crystal & symmetry & case & method & remark & result \\
\hline
Sr2IrO5 & R3 & Sr on Ir's site, in the growth that favours it most & ML-r2SCAN with HSE06 band edges & further charges may be stable & defect formation enthalpy with the Fermi energy at midgap 4.68 eV \\
Ba2CaAl2As4 & C2/m & Fe on Ca's site, in the growth that favours it most & ML-r2SCAN+rVV10 with HSE06 band edges & further charges may be stable & defect formation enthalpy with the Fermi energy at midgap 1.53 eV \\
InBe$_2$LiTe$_4$ & #31 & Na replacing Be (Na$_{\mathrm{Be}}$) & an ML model of the study of a defect (r2SCAN, against HSE06's band edges) & further charges may be stable & defect formation energy at mid-gap under the most favorable growth conditions 0.50 eV \\
scheelite hafnium germanate & - & Na interstitial defect (Na$_{\mathrm{i}}$) & an ML model of the study of a defect (r2SCAN, against HSE06's band edges) & further charges may be stable & defect formation energy at mid-gap under the most favorable growth conditions 3.77 eV \\
RbC$_4$O$_3$N$_2$H$_4$Cl & #14 & Mg replacing C (Mg$_{\mathrm{C}}$), in the growth that favours it most & ML-r2SCAN with HSE06 band edges & further charges may be stable & defect formation enthalpy with the Fermi energy at midgap 3.20 eV \\
Ga$_{15}$In$_2$Y$_{15}$As$_{32}$ & #147 & In self-interstitial (In$_{\mathrm{i}}$) & an ML model of the study of a defect (r2SCAN+rVV10, against HSE06's band edges) & further charges may be stable & defect formation energy at mid-gap under the most favorable growth conditions 2.13 eV \\
zirconia & #29 & Mn replacing Zr (Mn$_{\mathrm{Zr}}$) & an ML model of the study of a defect (r2SCAN, against HSE06's band edges) & further charges may be stable & defect formation energy at mid-gap under the most favorable growth conditions 0.91 eV \\
Hf2Ni2GaSb & I-42d & Ca on Hf's site & an ML model of the study of a defect (r2SCAN+rVV10, against HSE06's band edges) & further charges may be stable & defect formation energy at mid-gap under the most favorable growth conditions 1.86 eV \\
ZrSiO4 & I41/a & N on O's site & an ML model of the study of a defect (r2SCAN, against HSE06's band edges) & further charges may be stable & defect formation energy at mid-gap under the most favorable growth conditions 1.80 eV \\
InBiBa$_2$S$_5$ & #36 & F replacing S (F$_{\mathrm{S}}$), in the growth that favours it most & ML-r2SCAN+rVV10 with HSE06 band edges & further charges may be stable & defect formation enthalpy with the Fermi energy at midgap 0.80 eV \\
lithium metathioborate & #115 & S self-interstitial (S$_{\mathrm{i}}$), in the growth that favours it most & ML-r2SCAN with HSE06 band edges & further charges may be stable & defect formation enthalpy with the Fermi energy at midgap 2.10 eV \\
Bi$_{12}$GeO$_{20}$ & #197 & Pb replacing Bi (Pb$_{\mathrm{Bi}}$), in the growth that favours it most & ML-r2SCAN with HSE06 band edges & further charges may be stable & defect formation enthalpy with the Fermi energy at midgap 0.26 eV \\
PdSr$_2$Se & #141 & Tb replacing Sr (Tb$_{\mathrm{Sr}}$), in the growth that favours it most & ML-r2SCAN+rVV10 with HSE06 band edges & further charges may be stable & defect formation enthalpy with the Fermi energy at midgap 0.27 eV \\
Li6TbYNiSb4 & F-43m & interstitial H & an ML model of the study of a defect (r2SCAN, against HSE06's band edges) & further charges may be stable & defect formation energy at mid-gap under the most favorable growth conditions 1.25 eV \\
Zr3GeO8 & I-42m & interstitial H, in the growth that favours it most & ML-r2SCAN with HSE06 band edges & further charges may be stable & defect formation enthalpy with the Fermi energy at midgap 1.13 eV \\
SnCuEr$_3$S$_7$ & #173 & Mg replacing Er (Mg$_{\mathrm{Er}}$), in the growth that favours it most & ML-r2SCAN with HSE06 band edges & further charges may be stable & defect formation enthalpy with the Fermi energy at midgap 0.90 eV \\